Surrogate-model predictions

A rhenium–hydrogen defect pair (Re$_{\mathrm{Hf}}$–H$_{\mathrm{i}}$) in monoclinic HfO$_{2}$ [P2$_{1}$/c, monoclinic] was studied in ML-HSE06, where its association energy for neutral defects (isolated defects minus complex) equals 1.87 eV.
Chromium hopping between interstitial positions in ordered ferroelectric Hf$_{0.5}$Zr$_{0.5}$O$_{2}$ (q=+3) was studied in ML-estimated r²SCAN, where its migration barrier equals 2.39 eV.
Within ML-HSE06, a bismuth–chlorine defect pair (Bi$_{\mathrm{Si}}$–Cl$_{\mathrm{i}}$) in Si is found to have an association energy for n-type limit, E$_{F}$ = E$_{c}$ (isolated defects minus complex) of 0.58 eV.
A magnesium–nitrogen defect pair (Mg$_{\mathrm{In}}$–N$_{\mathrm{i}}$) in bixbyite In$_{2}$O$_{3}$ [Ia$\bar{3}$, cubic] was studied in ML-HSE06 (remark: shallow levels aren't counted), where its transition level ε(+/2+) measured from the VBM equals 0.9 eV.
Beryllium-vacancy-assisted migration of beryllium-site iron in wurtzite BeO (q=-2) was studied in ML-predicted r²SCAN, where its migration barrier equals 2.15 eV.
Within ML-estimated HSE06, a boron–iron defect pair (B$_{\mathrm{Ga}}$–Fe$_{\mathrm{Ga}}$) in β-Ga$_{2}$O$_{3}$ is found to have an association energy for Fermi level at the host's own trapped hole's level (isolated defects minus complex) of -0.01 eV.
A lanthanum–phosphorus defect pair (La$_{\mathrm{Zr}}$–P$_{\mathrm{Zr}}$) in monoclinic ZrO$_{2}$ was studied in ML-HSE06 (remark: shallow levels aren't counted), where its transition level ε(0/+) measured from the VBM equals 0.85 eV.
Within ML-predicted HSE06, Bi on Ge's site next to interstitial Li in diamond-cubic Ge [Fd-3m] is found to have an association energy for (Bi$_{\mathrm{Ge}}$–Li$_{\mathrm{i}}$)$^{0}$ formed from Bi$_{\mathrm{Ge}}^{+}$ + Li$_{\mathrm{i}}^{+}$ + 2 e⁻ (isolated defects minus complex) of 0.06 eV.
A vacancy–chlorine defect pair (V$_{\mathrm{O}}$–Cl$_{\mathrm{i}}$) in α-SnO [P4/nmm, tetragonal] was studied in ML-HSE06, where its association energy for n-type limit, E$_{F}$ = E$_{c}$ (isolated defects minus complex) equals 1.01 eV.
Germanium hopping between interstitial positions in zinc-blende BAs (q=+2) was studied in surrogate r²SCAN, where its migration barrier equals 1.82 eV.
A gallium–vacancy defect pair (Ga$_{\mathrm{Mo}}$–V$_{\mathrm{S}}$) in 2H-MoS$_{2}$ was studied in ML-estimated HSE06, where its association energy for (Ga$_{\mathrm{Mo}}$–V$_{\mathrm{S}}$)$^{0}$ formed from Ga$_{\mathrm{Mo}}^{0}$ + V$_{\mathrm{S}}^{0}$ (isolated defects minus complex) equals 1.18 eV.
Fe migration by the interstitial mechanism in InGaZnO4 [P2/m] (ordered crystalline, charge 0) was studied in surrogate HSE06, where its migration barrier equals 0.45 eV.